Within ML-r2SCAN and HSE06, AuAs2O6 (C2/c) is found to have an ionic permittivity of 3.14. Within ML-r²SCAN, La2CuFe7 (I41md) is found to have a real part of the dielectric function at 633 nm of -2.7. Within ML-r2SCAN+rVV10, arsenic oxytrifluoride (P1) is found to have an estimated minimum direct band gap of 4.46 eV. RaTeOF4 (P21/c) was studied in ML-r2SCAN+U, where its θ_D equals 206 K.